Surrogate-model predictions

crystal & method & remark & result \\
\hline
hexagonal Hf(0001) deposited on cubic Rb$_2$S(111) & surrogate r2SCAN+rVV10 & this method failed a lab check: work of separation & ideal work of separation (W$_{sep}$) 0.75 J/m^2 \\
hexagonal Sc$_5$Ge$_3$(0001) deposited on hexagonal Ta$_2$AlC(0001) & surrogate r2SCAN+rVV10 & - & ideal work of separation (W$_{sep}$) 3.76 J/m^2 \\
Fe(110)–MoSi$_2$(101) interface & surrogate r2SCAN+rVV10 & this method has passed no lab check, and failed one on pairs that react & separation work 4.13 J/m^2 \\
hexagonal Sc$_5$Ge$_3$(10-10) deposited on rhombohedral Ba$_2$NF(10-14) & surrogate r2SCAN+rVV10 & this method failed a lab check: work of separation & ideal work of separation (W$_{sep}$) 1.55 J/m^2 \\
cubic SrMg(110) deposited on cubic Nb(111) & surrogate r2SCAN+rVV10 & - & ideal work of separation (W$_{sep}$) 2.06 J/m^2 \\
tetragonal Nb$_5$Se$_4$(110) deposited on tetragonal CuBS$_2$(110) & surrogate r2SCAN+rVV10 & this method failed a lab check: work of separation & ideal work of separation (W$_{sep}$) 0.47 J/m^2 \\
R32 Ni3S2(10-11) on P21/c ZnAs2(100) & surrogate r2SCAN+rVV10 & this method failed a lab check: work of separation & ideal work of separation (W$_{sep}$) 0.98 J/m^2 \\
orthorhombic AlInN$_2$(110) [wurtzite (10-10)] deposited on tetragonal Ag$_2$ZnSnS$_4$(103) & surrogate r2SCAN+rVV10 & - & ideal work of separation (W$_{sep}$) 1.37 J/m^2 \\